{"formula": "CoHfTeO6", "sg": "P42nm", "xc": "ML-r²SCAN+U", "B0 [GPa]": 186}
{"formula": "amorphous Al46Nb33Ga21 oxide", "xc": "ML-r²SCAN", "remark": "a learned potential made the glass", "static relative permittivity εr": 12.9}